Machine-learning estimates, not calculations

compound  theory  remark  work of separation W_sep [J m-2]
film of Hf3AlN (001) (Cmcm) on GaN (0001)B (P6_3mc)  surrogate r2SCAN+rVV10  this method failed a lab check: work of separation  3.33
Fm-3m Au(110) on Ima2 Sr2In2O5(100)  surrogate r2SCAN+rVV10  this method failed a lab check: work of separation  1.76
film of TiRu (111) (Pm-3m) on GaSb (110) (F-43m)  surrogate r2SCAN+rVV10  this method failed a lab check: work of separation  3.03
film of YMg (110) (Pm-3m) on BaCO3 (001) (Pnma)  surrogate r2SCAN+rVV10  this method failed a lab check: work of separation  1
film of Mo2C (010) (Pbcn) on MgF2 (100) (P4_2/mnm)  surrogate r2SCAN+rVV10  this method failed a lab check: work of separation  1.13
film of HfSiO4 (110) (I4_1/amd) on Rb2HgO2 (001) (I4/mmm)  surrogate r2SCAN+rVV10  -  0.29
Pm-3m PdCu3(110) on Cmcm HfSi2(021)  surrogate r2SCAN+rVV10  -  3.3
film of CuSe2 (101) (Pnnm) on ZrAl3 (001) (I4/mmm)  surrogate r2SCAN+rVV10  -  2.39
film of Y2C (0001) (R-3m) on BaF2 (111) (Fm-3m)  surrogate r2SCAN+rVV10  this method failed a lab check: work of separation  0.79
film of PtSb (10-10) (P6_3/mmc) on ThO2 (110) (Fm-3m)  surrogate r2SCAN+rVV10  this method failed a lab check: work of separation  0.97
Pm-3m CsAu(110) on P21/m HfSe3(10-1)  surrogate r2SCAN+rVV10  -  0.49
film of Hf5Al3N (0001) (P6_3/mcm) on NbAs (103) (I4_1md)  surrogate r2SCAN+rVV10  -  2.79
P-6m2 MoC(10-10) on P-3m1 Pr2O2Se(01-11)  surrogate r2SCAN+rVV10  this method failed a lab check: work of separation  1.43
film of InGaP2 (100) (P-4m2) [zincblende (110)] on PbBrF (001) (P4/nmm)  surrogate r2SCAN+rVV10  -  0.21
film of LuMg (110) (Pm-3m) on YSi2 (10-11) (P6/mmm)  surrogate r2SCAN+rVV10  -  2.31
film of Pd3P2S8 (0001) (P-3m1) on Er2O2Se (0001) (P-3m1)  surrogate r2SCAN+rVV10  -  0.24